ML-DFT-r2SCAN gives a La₃Os(01-12) slab in R-3c, rhombohedral a r2SCAN-calculated fluorine adsorption energy ΔE_F of -3.0 eV.
ML-DFT-r2SCAN predicts that a Ta₂VRh(010) slab in Ama2, orthorhombic has a r2SCAN-calculated oxygen adsorption energy ΔE_O of -2.9 eV.
an ML model of the study of adsorption in HSE06+D4 (starting from r²SCAN's structures) gives a Hf₃MgO(112) slab in Cmcm, orthorhombic an energy of adsorption of hydrogen from D4-corrected HSE06 of -1.4 eV.
an ML model of the study of adsorption in HSE06 (starting from r²SCAN's structures) predicts that the (013) surface of Y3Mg4Cu4 in Immm has an energy of adsorption of CO from the Heyd–Scuseria–Ernzerhof (HSE06) functional of -1.7 eV.
an ML model of the study of adsorption in HSE06+D4 (starting from r²SCAN's structures) gives an Y₄Pd₃Zn(001) slab in Pmm2, orthorhombic a CO adsorption energy (HSE06+D4) of -1.7 eV.
ML-RPBE predicts that a MgCoGa₅Sn(112) slab in P4/mmm, tetragonal has an adsorption energy of atomic oxygen at the GGA-RPBE level of -0.3 eV.
ML-BEEF-vdW, on RPBE's structures gives the (110) surface of Mg31TlGe16 in I-43m an E_ads(H) from BEEF-vdW of -0.3 eV.
an ML model of the study of adsorption in HSE06+D4 (starting from r²SCAN's structures) predicts that the (100) surface of TbFeO3 in Pnma has a CH₃ adsorption energy (HSE06+D4) of 0.5 eV.
ML-RPBE predicts that the (101) surface of Ni5GaSb2 in I4/mcm has an adsorption energy of atomic hydrogen at the GGA-RPBE level of -0.4 eV.
ML-DFT-r2SCAN gives a FeCu₃Pd₄(113) slab in P4/mmm, tetragonal a *H₂O adsorption energy ΔE from r2SCAN of -0.5 eV.
ML-RPBE predicts that a BeAl₄As₄Se(11-20) slab in R3m, rhombohedral has an E_ads of OH (RPBE) of -0.2 eV.
ML-RPBE gives the (111) surface of In3Ga9Ir6Rh2 in Amm2 an E_ads of CO (RPBE) of -1.7 eV.
ML-RPBE predicts that a Pd₃CuSb(10-1) slab in P2₁/m, monoclinic has an adsorption energy of atomic nitrogen at the GGA-RPBE level of 1.6 eV.
an ML model of the study of adsorption in HSE06+D4 (starting from r²SCAN's structures) gives the (01-12) surface of Y3NbO6 in R-3 an energy of adsorption of hydrogen from D4-corrected HSE06 of -0.6 eV.
ML-DFT-r2SCAN gives a Zr₇N₆(0001) slab in R-3, rhombohedral a *CO adsorption energy ΔE from r2SCAN of -3.4 eV.
ML-RPBE predicts that a Sr₃FeCo₂O₉(01-18) slab in R3m, rhombohedral has an adsorption energy of atomic hydrogen at the GGA-RPBE level of -1.9 eV.
ML-RPBE gives the (0001) surface of NbIn7Te14 in P-3 an adsorption energy of atomic hydrogen at the GGA-RPBE level of 0.1 eV.
ML-BEEF-vdW, on RPBE's structures gives a RhIr₂F₄(100) slab in C2/m, monoclinic an E_ads(O) from BEEF-vdW of 1.9 eV.
ML-DFT-r2SCAN predicts that a FePb₂Sb(100) slab in P2₁/m, monoclinic has a *CO adsorption energy ΔE from r2SCAN of -0.5 eV.
ML-BEEF-vdW, on RPBE's structures predicts that a CaNiTi₂O₆(110) slab in C2/c, monoclinic has a ΔE_CO* (BEEF-vdW) of -0.4 eV.
an ML model of the study of adsorption in HSE06 (starting from r²SCAN+rVV10's structures) predicts that a Cs₂Sn₂Se₃(010) slab in C2/c, monoclinic has a HSE06-calculated hydrogen adsorption energy ΔE_H of 1.0 eV.
ML-RPBE predicts that a Fe₃Ti(10-10) slab in P6₃/mmc, hexagonal has an adsorption energy of atomic carbon at the GGA-RPBE level of 1.0 eV.
an ML model of the study of adsorption in HSE06 (starting from r²SCAN+rVV10's structures) predicts that a SrSn₄Te₆Se(010) slab in Cmm2, orthorhombic has a HSE06-calculated sulfur adsorption energy ΔE_S of 0.4 eV.
ML-BEEF-vdW, on RPBE's structures predicts that a Fe₄GaPd(10-10) slab in P-3m1, trigonal has an E_ads(H) from BEEF-vdW of -0.5 eV.
ML-DFT-r2SCAN predicts that an YHf₃Te₄(100) slab in Pm-3m, cubic has a r2SCAN-calculated hydrogen adsorption energy ΔE_H of -0.5 eV.
ML-RPBE gives a Mn₂OsC(10-10) slab in P6₃/mmc, hexagonal an E_ads of OH (RPBE) of -0.4 eV.
an ML model of the study of adsorption in HSE06+D4 (starting from r²SCAN+rVV10's structures) gives a CaNiBN(001) slab in P4/nmm, tetragonal an energy of adsorption of oxygen from D4-corrected HSE06 of 0.4 eV.
ML-RPBE gives a ScZr₂Fe₃(104) slab in P4/mmm, tetragonal an adsorption energy of atomic hydrogen at the GGA-RPBE level of -0.9 eV.
an ML model of the study of adsorption in HSE06 (starting from r²SCAN's structures) gives the (312) surface plane of hausmannite (Mn₃O₄) a HSE06-calculated hydrogen adsorption energy ΔE_H of -0.8 eV.
ML-DFT-r2SCAN gives a Ni₂TiGa(110) slab in Fm-3m, cubic a *CO adsorption energy ΔE from r2SCAN of -2.3 eV.
an ML model of the study of adsorption in HSE06 (starting from r²SCAN's structures) gives a RbMgP(001) slab in P4/nmm, tetragonal a HSE06-calculated hydrogen adsorption energy ΔE_H of 1.0 eV.
an ML model of the study of adsorption in HSE06+D4 (starting from r²SCAN's structures) gives a Ti₄Pt₂N(111) slab in Fd-3m, cubic an energy of adsorption of hydrogen from D4-corrected HSE06 of -1.3 eV.